# Values estimated by a neural network for real and hypothetical materials (not calculations)

| Compound | Space group | Method | Result |
|---|---|---|---|
| Mn3TeS2 | Ibam | ML-r2SCAN and r2SCAN+rVV10 | electronic permittivity 6.42 |
| K4Al2Fe2Te5Se4 | P-1 | ML-r²SCAN | electronic permittivity by r2SCAN 7.13 |
| Ho2BaGeO6 | P21/c | ML-HSE06 | electronic permittivity 3.80 |
| Mn2FeVO6 | R3 | ML-r2SCAN+U and HSE06 | electronic permittivity 6.59 |
| Ba3In2N4 | Pnma | ML-HSEsol | electronic permittivity 6.53 |
| TaNi3Ag3GeTe2S7 | P3 | ML-r2SCAN and r2SCAN+rVV10 | electronic permittivity 11.1 |
| NH4NaAsO3F·H2O | Pc | ML-HSE06 | electronic permittivity 2.28 |
| Ba2(CCs2)F2 | P-3m1 | ML-HSE06 | electronic permittivity 4.79 |
| Sr2Mg2Ta2CoSe4O18 | P-1 | ML-r2SCAN+U and HSE06 | electronic permittivity 3.37 |
| lithium hexafluorohafnate | P-31m | ML-r²SCAN | electronic permittivity 2.21 |
| Na3HfV2Se6 | C2/m | ML-r²SCAN | electronic permittivity by r2SCAN 8.5 |
| BaFe2BiO5 | I4/mcm | ML-HSE06 | electronic permittivity 6.05 |
| Mg3Ti11Zn2CdO28 | P4/nmm | ML-HSE06, on the structure from r2SCAN+rVV10 | electronic permittivity in HSE06 4.46 |
| GaVF5 | C2/c | ML-HSE06 | electronic permittivity 2.18 |
| Ge9Bi8TeO32 | Aem2 | ML-HSE06 | electronic permittivity 4.25 |
| CuMgPdO4 | Imma | ML-HSE06 | electronic permittivity 5.28 |